Calculated results with some random noise added

formula; symmetry; case; theory; result
beta-Ga₂O₃; #12; (Zn_Ga + Sn_Ga) complex; approximate HSE; (+1/+2) double donor level above the valence band -0.05 eV
ZrSiO₄; #141; (P_Si + F_O) complex; approximate HSE; (0/+2) transition level above the valence band 4.07 eV
sapphire (Al₂O₃); -; (Zr_Al + N_O) complex; approximate HSE; (+1/+2) double donor level above the valence band 1.49 eV
diamond cubic Si; -; (C_Si + As_Si) complex; approximate HSE; (-1/0) acceptor level above the valence band 1.23 eV